{"compound": "monoclinic NbCrFe2Si5", "space_group": "P2/m", "method": "ML-DFT-r2SCAN", "reflectivity for light of wavelength 550 nm [%]": 47}
{"compound": "tetragonal SrMgOF2", "space_group": "P4mm", "method": "ML-DFT-r2SCAN", "vt [km s⁻¹]": 3.3}
{"compound": "cubic YRuW3", "space_group": "Pm-3m", "method": "ML-DFT-r2SCAN", "Poisson's ratio ν": 0.33}
{"compound": "hexagonal AsPdOSe", "space_group": "P-62m", "method": "ML-DFT-r2SCAN", "universal elastic anisotropy index": 2.5}
{"compound": "monoclinic BaSr2Ta3Al3O15", "space_group": "P21", "method": "ML-DFT-r2SCAN", "intensity of the strongest IR band [km/mol]": 2357}
{"compound": "Cs4Mg4U2Ag2W5S24", "space_group": "P-1", "method": "ML-r2SCAN+rVV10", "splitting between the lowest and second-lowest conduction bands [eV]": 0.0}
{"compound": "Ca3InSb3", "space_group": "Cmce", "method": "ML-r2SCAN+rVV10", "mean atomic volume [Å^3/atom]": 31}
{"compound": "monoclinic Rb3Ce2ThS6", "space_group": "C2/m", "method": "ML-r2SCAN+rVV10", "reflectivity for light of wavelength 450 nm [%]": 13}
{"compound": "monoclinic CaMnSe2", "space_group": "P21/c", "method": "ML-r2SCAN+rVV10", "ΔE to next VB (same spin) [eV]": 0.01}
{"compound": "tetragonal TaAu4Sc15", "space_group": "P4/mmm", "method": "ML-DFT-r2SCAN", "√⟨v_F²⟩ [×10⁵ m/s]": 1.9}
{"compound": "tetragonal MgBeSi2As4", "space_group": "I-4", "method": "ML-DFT-r2SCAN", "valence-band hole effective mass within the ab plane [m_e]": 0.5}
{"compound": "orthorhombic Na4CrF6", "space_group": "Pmc21", "method": "ML-r2SCAN+U and HSE06", "electronic polarizability [Å³ per formula unit]": 9}
{"compound": "trigonal SnH", "space_group": "P-3m1", "method": "ML-DFT-HSE06", "electronic polarizability [Å³ per formula unit]": 8}
{"compound": "monoclinic CaZr11Ga", "space_group": "C2/m", "method": "ML-DFT-r2SCAN", "interband imaginary permittivity ε″ at 3 eV": 15}
{"compound": "SrAs2CuO6", "space_group": "P21/c", "method": "ML-DFT-r2SCAN", "energy span of the magnon dispersion [meV]": 21}
{"compound": "tetragonal Zr16Ti16Te3N21", "space_group": "I4mm", "method": "ML-DFT-r2SCAN", "C13 [GPa]": 80}
{"compound": "K6SeS2", "space_group": "C2/m", "method": "ML-DFT-r2SCAN", "atomization energy per atom [eV per atom]": 2.8}
{"compound": "tetragonal RuPtZn", "space_group": "P4/nmm", "method": "ML-DFT-r2SCAN", "longitudinal speed of sound [km s⁻¹]": 4.9}
{"compound": "monoclinic IrTe2 (iridium ditelluride)", "space_group": "C2", "method": "ML-r2SCAN+rVV10", "atomization energy per atom [eV per atom]": 4.5}
{"compound": "orthorhombic Sr2ZnAs2(100)", "space_group": "Cmc21", "method": "ML-r2SCAN+rVV10", "estimated electronic band gap of the surface [eV]": 0.8}
{"compound": "MgMn3Te4", "space_group": "P-4m2", "method": "ML-r2SCAN+rVV10", "bandgap calculated with spin–orbit coupling (SOC) [eV]": 1.9}
{"compound": "ThPt12", "space_group": "R-3m", "method": "ML-DFT-r2SCAN", "universal elastic anisotropy index": 0.7}
{"compound": "monoclinic Ge2P2S6", "space_group": "Pc", "system": "Cl incorporated on the S sublattice (Cl_S), growth conditions giving the lowest defect formation energy", "method": "ML-r2SCAN+rVV10 with HSE06 band edges", "remark": "further charges may be stable", "charge-state +1 formation energy (EF at the VB maximum) [eV]": -0.3}
{"compound": "rhombohedral CuAl2Cr3Se8", "space_group": "R3m", "method": "ML-r2SCAN and PBEsol+U", "max. shear d coefficient [pC/N]": 1.9}
{"compound": "orthorhombic Ag3InSn2", "space_group": "Cmcm", "method": "ML-DFT-r2SCAN", "bandgap calculated with spin–orbit coupling (SOC) [eV]": 0.0}
{"compound": "Na4Zn3S5", "space_group": "Pnma", "method": "ML-r2SCAN shifted to the HSE06 gap", "absorption threshold for vertical transitions at α = 10 μm⁻¹ [eV]": 4.3}
{"compound": "monoclinic CoSi15C16", "space_group": "Cm", "method": "ML-DFT-r2SCAN", "E-modulus [GPa]": 406}
{"compound": "monoclinic ordered Sn0.25Ge0.25Si0.5", "space_group": "P2/m", "method": "ML-DFT-r2SCAN", "density [g cm⁻³]": 4.2}
{"compound": "Rb2P4Se7", "space_group": "P-1", "method": "ML-HSE06+D3", "estimated minimum direct energy gap [eV]": 2.4}
{"compound": "Sr9Ca6Se6S4", "space_group": "R-3m", "method": "ML-r2SCAN+rVV10", "interband imaginary permittivity ε″ at 1 eV": 7}
{"compound": "trigonal Ti4Cu6Ni6P3Pd3", "space_group": "P-3m1", "method": "ML-DFT-r2SCAN", "volume-normalized absorption cross section of a small nanosphere in water (700–1350 nm) [μm²/μm³]": 4.6}
{"compound": "BaSb2O6", "space_group": "P-31m", "system": "W on Sb's site", "method": "ML-DD-RSH-CAM", "remark": "further charges may be stable", "donor ionization energy (+/0) [eV]": 1.8}